# Properties predicted by machine learning for real and hypothetical materials (not first-principles results)

compound  method  areal energy density of the interface [J m⁻²]
MoNi3/InAs(100) metal-semiconductor junction  ML-r2SCAN  0.83
Hf/InGaP2(110) metal-semiconductor junction  ML-r2SCAN  -1.40